Every entry in this file is a machine-learned estimate of what the listed functional would return, not a calculated or measured result. Some random noise has been added.

At the surrogate r2SCAN level, the segregation energy per dopant atom for As occupying one Si site at an interface site in the ScNi/Si(001) stack (remark: an idealized interface) is -1.3 eV.
We consider the Ta2Si (CuAl2 type)/SiGe(001) heterointerface hosting the Hf_i defect (remark: an idealized interface), for which the surrogate r2SCAN dopant segregation energy (best interface site relative to the semiconductor interior, negative if the interface is preferred) is about -3.4 eV.
For Cl at an interstitial site at the Si(001) face beneath a layer of PdGe (remark: an idealized interface), the bulk-to-interface transfer energy (dopant energy at the best interface site minus that in the semiconductor) expected from surrogate r2SCAN is -1.6 eV.
Our surrogate r2SCAN estimate of the interfacial segregation energy (energy at the preferred interface site, taking the semiconductor interior as zero) for the amorphous Zr0.9Al0.1O1.95/Si(001) heterointerface hosting the Zr_i defect (remark: an idealized interface; a learned potential made the glass) is about -0.6 eV.
In surrogate r2SCAN, the best-site segregation energy associated with the Be-on-Si substitution placed at the NbGe2-on-Si(111) interface (remark: an idealized interface) is -2.1 eV.
For a system consisting of amorphous Zr0.8Sc0.2O1.9 on Ge(001) with an extra Pt atom between lattice sites at the interface (remark: an idealized interface; a learned potential made the glass), the surrogate r2SCAN dopant segregation energy is -0.4 eV.
System: one O atom in an interstitial position at the plane of contact between LaIr2 (relaxed from COD 2310884) and SiGe(001) (remark: an idealized interface); functional: surrogate r2SCAN; segregation energy (final minus initial energy as the dopant leaves the semiconductor interior for the best interface site): -2.7 eV.
Method: surrogate r2SCAN; property: interfacial segregation energy; structure: the C_Si substitutional defect at the interface of Si(001) with an overlayer of Ni3Sn4 (relaxed from COD 2106093) (remark: an idealized interface); value: -0.72 eV.
The surrogate r2SCAN prediction for the interface segregation energy (lowest-energy interface site minus semiconductor bulk site) of an extra Au atom between lattice sites in the interfacial region of NiGe (MnP type)/Si(111) (remark: an idealized interface) is -1.3 eV.
In surrogate r2SCAN, the segregation energy (best interface site versus semiconductor bulk, negative values favour pile-up) associated with Sb on the Ge sublattice at the boundary between Ge(001) and a film of HfSi2 (remark: an idealized interface) is -1.10 eV.
The segregation energy (best interface site versus semiconductor bulk, negative values favour pile-up) obtained with surrogate r2SCAN for the C-on-Si substitution at the boundary between Si(001) and a film of TaSn2 (remark: an idealized interface) is -0.3 eV.
